Estimates for ideal, clean interfaces

P6/mmm YSi2(11-20) on Fm-3m CdF2(111)
functional: estimated r2SCAN+rVV10
remark: this method failed a lab check: work of separation
ideal work of separation: 0.92 J m⁻²

V₂AlC(0001) (P6₃/mmc) covered by FeAl₃Si₂(001) (Pbcn)
functional: estimated r2SCAN+rVV10
ideal work of separation: 4.13 J m⁻²

YPt₃(100) (Pm-3m) covered by NbIr(101) (P4/mmm)
functional: estimated r2SCAN+rVV10
ideal work of separation: 4.75 J m⁻²

TlInTe₂(100) (I4/mcm) covered by Ag(111) (Fm-3m)
functional: estimated r2SCAN+rVV10
remark: this method failed a lab check: work of separation
ideal work of separation: 0.65 J m⁻²

Ga(010)/RuSi(110) (caesium chloride type)
functional: estimated r2SCAN+rVV10
remark: this method has passed no lab check, and failed one on pairs that react
ideal work of separation: 2.4 J m⁻²

Pb₂ZrTiO₆(100) (I4mm) [perovskite (110)] covered by ScPt(110) (Pm-3m)
functional: estimated r2SCAN+rVV10
remark: this method failed a lab check: work of separation
ideal work of separation: 2.52 J m⁻²

Ti₂O(01-11) (P-3m1) covered by Pd₃Sn(100) (Pm-3m)
functional: estimated r2SCAN+rVV10
ideal work of separation: 3.76 J m⁻²

W(111) (Pm-3n) covered by RuAl(111) (Pm-3m)
functional: estimated r2SCAN+rVV10
ideal work of separation: 7.18 J m⁻²

NdN(100) (Fm-3m) covered by InF₃(10-14) (R-3c)
functional: estimated r2SCAN+rVV10
ideal work of separation: 2.34 J m⁻²

P6/mmm ThNi2(10-10) on P4/mmm PdHg(110)
functional: estimated r2SCAN+rVV10
ideal work of separation: 2.77 J m⁻²

P63mc CuI(0001)B on R-3m RbDyS2(0001)
functional: estimated r2SCAN+rVV10
ideal work of separation: 0.26 J m⁻²

Mo₃B₂(201) (P4/mbm) covered by FeNi(100) (P4/mmm)
functional: estimated r2SCAN+rVV10
ideal work of separation: 4.48 J m⁻²

Cs₂HgO₂(001) (I4/mmm) covered by 6H SiC(0001)A
functional: estimated r2SCAN+rVV10
ideal work of separation: 0.37 J m⁻²

P6/mmm HfB2(10-11) on Fm-3m DyH2(111)
functional: estimated r2SCAN+rVV10
ideal work of separation: 2.28 J m⁻²

ScNiSb(110) (F-43m) covered by LiAlGe(110) (F-43m)
functional: estimated r2SCAN+rVV10
ideal work of separation: 2.17 J m⁻²

I4/m Hf5Te4(100) on Pm-3n Cr3Si(110)
functional: estimated r2SCAN+rVV10
ideal work of separation: 2.77 J m⁻²

GaP(110) (F-43m) covered by ZnSiAs₂(110) (I-42d)
functional: estimated r2SCAN+rVV10
ideal work of separation: 1.93 J m⁻²

Ti₃Al(0001) (P6₃/mmc) covered by Pd₂B(101) (Pnnm)
functional: estimated r2SCAN+rVV10
ideal work of separation: 4.39 J m⁻²

WSi₂(110) (I4/mmm) covered by Pt₂Te₃(0001) (R-3m)
functional: estimated r2SCAN+rVV10
ideal work of separation: 1.19 J m⁻²

CaI₂(0001) (P-3m1) covered by BaMoO₃(111) (Pm-3m)
functional: estimated r2SCAN+rVV10
remark: this method failed a lab check: work of separation
ideal work of separation: 0.35 J m⁻²

Hf₃Al₃C₅(0001) (P6₃/mmc) covered by TaRu(111) (P4/mmm)
functional: estimated r2SCAN+rVV10
ideal work of separation: 3.65 J m⁻²

NaBr(100) (Fm-3m) covered by AuSn₄(010) (Ccce)
functional: estimated r2SCAN+rVV10
remark: this method failed a lab check: work of separation
ideal work of separation: 0.28 J m⁻²

ZnSb(010) (Pbca) covered by FePd(101) (P4/mmm)
functional: estimated r2SCAN+rVV10
remark: this method failed a lab check: work of separation
ideal work of separation: 1.88 J m⁻²

CuAu(101) on Mo2C(101) (ζ-Fe2N structure)
functional: estimated r2SCAN+rVV10
remark: this method has passed no lab check, and failed one on pairs that react
ideal work of separation: 2.91 J m⁻²

AlInN₂(100) (Pmc2₁) [wurtzite (11-20)] covered by NbSe₂(0001) (P6₃/mmc)
functional: estimated r2SCAN+rVV10
remark: this method failed a lab check: work of separation
ideal work of separation: 0.68 J m⁻²

LaRu₂(110) (Fd-3m) covered by Cu₃Au(110) (Pm-3m)
functional: estimated r2SCAN+rVV10
ideal work of separation: 3.53 J m⁻²

Cd(10-11) (P6₃/mmc) covered by Ni₂Ge(100) (Pnma)
functional: estimated r2SCAN+rVV10
ideal work of separation: 2.05 J m⁻²

Sb₂Se₃(100) (Pnma) covered by TaN(10-10) (P-6m2)
functional: estimated r2SCAN+rVV10
remark: this method failed a lab check: work of separation
ideal work of separation: 0.4 J m⁻²

Mo₂GaC(0001) (P6₃/mmc) covered by TaC(100) (Fm-3m)
functional: estimated r2SCAN+rVV10
ideal work of separation: 3.88 J m⁻²

SrZrO₃(100) (Pm-3m) covered by Hf₃Te₂(001) (I4/mmm)
functional: estimated r2SCAN+rVV10
remark: this method failed a lab check: work of separation
ideal work of separation: 0.45 J m⁻²

P4/nmm ThOS(001) on R-3m RbLuS2(0001)
functional: estimated r2SCAN+rVV10
ideal work of separation: 0.28 J m⁻²

Immm Rb2PtS2(011) on P-3m1 SrMg2Bi2(0001)
functional: estimated r2SCAN+rVV10
ideal work of separation: 0.45 J m⁻²